Rough figures, taken from calculations and perturbed at random.

The approximate HSE06 data give the metastable trap depth Ec − Et (1+/0) for Be replacing Ga neighboring the N vacancy (Be(Ga)–V(N)) in wurtzite gallium nitride (P6_3mc) as about 2.00 eV.
The metastable trap depth Ec − Et (1-/2-) obtained with approximate HSE06 for a vacancy of Ti next to interstitial H in rutile TiO2 (P42/mnm) (remark: sensitive to the host's soft mode) is about 2.3 eV.
For the In vacancy neighboring an interstitial H atom (V(In)–H(i)) in monoclinic IGZO (InGaZnO4) (P2/m, an ordered alloy) (remark: the host may rearrange around v_In–H_i(0)), the approximate HSE06 metastable trap depth Ec − Et (0/1-) is about 2.01 eV.
Within approximate HSE06, the metastable trap depth Ec − Et (0/1-) for an interstitial K atom (K(i)) in low quartz (silica) (remark: the host may rearrange around K_i(-1)) comes to 1.93 eV.
If you need the metastable trap depth Ec − Et (1-/2-) for Li replacing Ga neighboring Li replacing Ga (Li(Ga)–Li(Ga)) in monoclinic gallium oxide, approximate HSE06 gives 2.4 eV.
